Estimated by a model fitted to DFT

compound & functional & remark & work of separation [J m⁻²] \\
\hline
AgMg(110) on top of MnP-structured NiSi(210) & estimated r2SCAN+rVV10 & this method has passed no lab check, and failed one on pairs that react & 2.4 \\
hexagonal Pt$_2$Ge(10-10)/cubic LaRh$_2$(100) junction & estimated r2SCAN+rVV10 & - & 3.4 \\
hexagonal PtSn(10-10)/rhombohedral LaAlO$_3$(01-12) junction & estimated r2SCAN+rVV10 & this method failed a lab check: work of separation & 1.2 \\
R-3m KTbS2(10-14) on R-3m B6As(10-11) & estimated r2SCAN+rVV10 & - & 1 \\
TiSi$_2$(001) [Cmcm]/monoclinic TaAs$_2$(20-1) junction & estimated r2SCAN+rVV10 & - & 2.4 \\
rhombohedral Ba$_3$W$_2$O$_9$(01-12)/orthorhombic Sr$_3$GeO(100) junction & estimated r2SCAN+rVV10 & - & 0.8 \\
Pm-3m AuZn(100) on Fm-3m Li2S(110) & estimated r2SCAN+rVV10 & this method failed a lab check: work of separation & 1 \\
hexagonal AlB$_2$(0001)/cubic ZnTe(111)B junction & estimated r2SCAN+rVV10 & this method failed a lab check: work of separation & 0.5 \\